Surrogate-model predictions

crystal & functional & remark & work of separation W$_{sep}$ [J/m²] \\
\hline
KGa$_{3}$(112) on hexagonal MoS$_{2}$(0001) & ML-r2SCAN+rVV10 & - & 0.39 \\
BiNbO$_{4}$(010) on BiGaO$_{3}$(001) & ML-r2SCAN+rVV10 & - & 0.66 \\
SnF$_{4}$(001) on MgGeAs$_{2}$(100) & ML-r2SCAN+rVV10 & - & 0.73 \\
Pm-3m YbHg(110) on Pm-3m YB6(110) & ML-r2SCAN+rVV10 & - & 2.55 \\
Pm-3m NdHg(111) on I4/mmm Pa(110) & ML-r2SCAN+rVV10 & - & 2.62 \\
PrMg$_{2}$(111) on Dy(0001) & ML-r2SCAN+rVV10 & - & 2.2 \\
Li(110) on Fe$_{3}$C(110) & ML-r2SCAN+rVV10 & - & 2.03 \\
LaH$_{2}$(110) on PtSn$_{2}$(111) & ML-r2SCAN+rVV10 & - & 1.44 \\
MoSe$_{2}$(0001) on BaO(100) & ML-r2SCAN+rVV10 & - & 0.41 \\
In$_{2}$Ge$_{2}$O$_{7}$(110) on NiO(100) & ML-r2SCAN+rVV10 & - & 0.99 \\
Fe(111) on Nb$_{4}$O$_{5}$(201) & ML-r2SCAN+rVV10 & - & 2.77 \\
Fe$_{4}$N(100) on Cu$_{2}$ZnGeTe$_{4}$(001) & ML-r2SCAN+rVV10 & this method failed a lab check: work of separation & 2.44 \\